{"compound": "monoclinic Hf4Zn4Cd2Ba7O21", "space_group": "P2", "method": "ML-r2SCAN", "net magnetic moment μ [μ_B/atom]": 0.000}